YZnAsSe in R-3m (at 300 K) was studied in ML-r2SCAN+rVV10, where its median mean free path (MFP) of heat-conducting phonons equals 40 nm.
ScHf(AsO₄)₂ in C2, monoclinic (at 300 K) was studied in ML-r2SCAN+U, where its median mean free path (MFP) of heat-conducting phonons equals 16.9 nm.
LiPrO₂ in I4₁/amd, tetragonal (at 300 K) was studied in ML-r2SCAN, where its median mean free path (MFP) of heat-conducting phonons equals 26.9 nm.
SrCuInSe3 in P21/m (at 300 K) was studied in ML-r2SCAN+rVV10, where its median mean free path (MFP) of heat-conducting phonons equals 21.2 nm.
Within ML-r2SCAN, AlGa3N4 in P-43m (at 300 K) is found to have a median mean free path (MFP) of heat-conducting phonons of 396 nm.
NiUO₄ in P2₁/c, monoclinic (at 300 K) was studied in ML-r2SCAN, where its median mean free path (MFP) of heat-conducting phonons equals 40 nm.
half-Heusler LiAlGe (at 300 K) was studied in ML-r2SCAN, where its median mean free path (MFP) of heat-conducting phonons equals 72 nm.
MgZnCo₂As₂O₈ in Pnma, orthorhombic (at 300 K) was studied in ML-r2SCAN+U, where its median mean free path (MFP) of heat-conducting phonons equals 28.0 nm.